Estimated by a model fitted to DFT

At the surrogate r2SCAN+rVV10 level, Pb(001) on Na2O(111) (antifluorite structure) (remark: this method failed a lab check: a work of adhesion's change between two substrates) shows a work of separation of 0.4 J/m^2. According to surrogate r2SCAN+rVV10, P-6m2 WC(10-10) on Pnnm CaCl2(100) (remark: this method failed a lab check: work of separation) has a work of separation of 0.21 J/m^2. According to surrogate r2SCAN+rVV10, F-43m AlAs (110)/Pnma MoO3 (100) has a work of separation of 0.94 J/m^2. According to surrogate r2SCAN+rVV10, the CoAl (110)/corundum-structured In2O3 (11−20) interface (remark: this method failed a lab check: a work of adhesion's change between two substrates) has a work of separation of 2.19 J/m^2.